Estimated by a model fitted to DFT

1. Nb₅Ge₃(110) [I4/mcm] grown on SiO₂(001) [P4₁2₁2]: ML-r²SCAN+rVV10 (remark: this method failed a lab check: work of separation) work of separation W_sep 2.5 J/m^2
2. ZrPtGe(001) [Pnma] grown on Pt₂Si(101) [I4/mmm]: ML-r²SCAN+rVV10 work of separation W_sep 3.37 J/m^2
3. ZnS(110) [F4̄3m] grown on ThOS(001) [P4/nmm]: ML-r²SCAN+rVV10 work of separation W_sep 0.3 J/m^2
4. MgF₂(101) covered by La(111): ML-r²SCAN+rVV10 (remark: this method failed a lab check: a work of adhesion's change between two substrates) work of separation W_sep 0.73 J/m^2